Machine-learning estimates, not calculations

Fd-3m YRh2(111) on R-3m MgB9N(0001) / estimated r2SCAN+rVV10 (remark: this method failed a lab check: work of separation) / ideal work of separation: 4.38 J m⁻²
Pm-3m ScPd3(100) on Pm-3m BaSnO3(110) / estimated r2SCAN+rVV10 (remark: this method failed a lab check: work of separation) / ideal work of separation: 2.34 J m⁻²
Cu3Au(111) on Ti-ended Ti5Si3(0001) (Mn5Si3 structure) / estimated r2SCAN+rVV10 (remark: this method has passed no lab check, and failed one on pairs that react) / ideal work of separation: 3.72 J m⁻²
6H SiC(0001)A on P63/mmc K3Sb(0001) / estimated r2SCAN+rVV10 / ideal work of separation: 1.18 J m⁻²
P63/mmc Cr2AlC(10-10) on P63/mmc Tc(10-11) / estimated r2SCAN+rVV10 / ideal work of separation: 3.51 J m⁻²
P3̄m1 Ba₃MgNb₂O₉(101̄2) covered by Pm3̄m RbAu(110) / estimated r2SCAN+rVV10 / ideal work of separation: 0.78 J m⁻²
P4/nmm ZrSiS(001) covered by C2/m NbAs₂(201̄) / estimated r2SCAN+rVV10 / ideal work of separation: 0.9 J m⁻²
Pm-3n W(110) on P3121 GeO2(10-11) / estimated r2SCAN+rVV10 (remark: this method failed a lab check: work of separation) / ideal work of separation: 3.15 J m⁻²
Pm3̄m KMgF₃(100) covered by Fm3̄m HoTe(100) / estimated r2SCAN+rVV10 (remark: this method failed a lab check: work of separation) / ideal work of separation: 0.5 J m⁻²
R3̄m RbTmS₂(101̄4) covered by P6₃mc BeO(101̄0) / estimated r2SCAN+rVV10 / ideal work of separation: 0.87 J m⁻²
Cu(001) on NaTaO3(120) (orthorhombic perovskite structure) / estimated r2SCAN+rVV10 (remark: this method failed a lab check: a work of adhesion's change between two substrates) / ideal work of separation: 0.61 J m⁻²
Fm3̄m Ag(100) covered by P6/mmm YGa₂(0001) / estimated r2SCAN+rVV10 / ideal work of separation: 2.2 J m⁻²
I4̄2d CuPN₂(110) covered by C2/c ZrMo₂O₈(201̄) / estimated r2SCAN+rVV10 / ideal work of separation: 1.09 J m⁻²
R3̄m ScAlCO(011̄2) covered by I4₁md NbAs(001) / estimated r2SCAN+rVV10 (remark: this method failed a lab check: work of separation) / ideal work of separation: 1.6 J m⁻²
C2/m TaTe2(20-1) on I4/mcm Hf2Ge(112) / estimated r2SCAN+rVV10 / ideal work of separation: 1.71 J m⁻²
Pna2₁ ZnGeN₂(010) covered by Fd3̄m LaRh₂(110) / estimated r2SCAN+rVV10 (remark: this method failed a lab check: work of separation) / ideal work of separation: 2.49 J m⁻²
Fm3̄m SrTe(100) covered by P6₃/mmc Zn(0001) / estimated r2SCAN+rVV10 (remark: this method failed a lab check: work of separation) / ideal work of separation: 0.58 J m⁻²
R-3m HgIn(10-14) on Cmcm TiSi2(010) / estimated r2SCAN+rVV10 / ideal work of separation: 1.97 J m⁻²
P6₃mc GaN(101̄0) covered by R3c BiAlO₃(112̄0) / estimated r2SCAN+rVV10 / ideal work of separation: 2.19 J m⁻²
R-3m SrUO4(01-12) on R-3m YOF(0001) / estimated r2SCAN+rVV10 / ideal work of separation: 1.12 J m⁻²
film of La(001) on NiGe(011) / estimated r2SCAN+rVV10 (remark: this method has passed no lab check, and failed one on pairs that react) / ideal work of separation: 2.79 J m⁻²
Fm3̄m BaF₂(110) covered by C2/m BiSe₂(100) / estimated r2SCAN+rVV10 / ideal work of separation: 0.46 J m⁻²
P6̄m2 WN(0001) covered by R3̄m Sb(0001) / estimated r2SCAN+rVV10 / ideal work of separation: 1.86 J m⁻²
P-3m1 Co2AlSi2(11-20) on Cmcm Zr3AlN(010) / estimated r2SCAN+rVV10 / ideal work of separation: 4.16 J m⁻²
I4/mcm V₅Si₃(110) covered by Fm3̄m Yb(111) / estimated r2SCAN+rVV10 / ideal work of separation: 2.5 J m⁻²
R-3m B6P(0001) on Fddd Ag2SeO4(001) / estimated r2SCAN+rVV10 / ideal work of separation: 4.11 J m⁻²
R3̄c LaAlO₃(101̄4) covered by P6₃/mmc Ta₂AlC(0001) / estimated r2SCAN+rVV10 (remark: this method failed a lab check: work of separation) / ideal work of separation: 2.02 J m⁻²
P6/mmm La10Si8O3(10-10) on F-43m ZnTe(110) / estimated r2SCAN+rVV10 (remark: this method failed a lab check: work of separation) / ideal work of separation: 0.91 J m⁻²
film of Cu₃Au(111) on Si-terminated Mo₃Si(110) / estimated r2SCAN+rVV10 (remark: this method has passed no lab check, and failed one on pairs that react) / ideal work of separation: 2.81 J m⁻²
Im3̄m Nb(110) covered by I4/mmm TaNi₂(110) / estimated r2SCAN+rVV10 / ideal work of separation: 4.49 J m⁻²
Fdd2 Au2O3(110) on P-3m1 Ge2Sb2Te5(0001) / estimated r2SCAN+rVV10 / ideal work of separation: 1.78 J m⁻²
R3̄c Cr₂O₃(011̄2) covered by R3̄m Sb₂Te₃(0001) / estimated r2SCAN+rVV10 / ideal work of separation: 0.46 J m⁻²